Machine-learning estimates, not calculations

Compound & Space group & Case & Theory & Remark & Result \\
\hline
monoclinic HfO2 & P21/c & oxygen atom at an interstitial site beside substitutional hafnium on the oxygen sublattice & surrogate HSE06 & shallow levels aren't counted & transition level above valence band (+6/+4) 1.02 eV \\
4H-SiC & P63mc & F on the C sublattice directly beside the Pd_Si substitutional defect & estimated HSE06 & shallow levels aren't counted & transition level above valence band (0/-1) 2.23 eV \\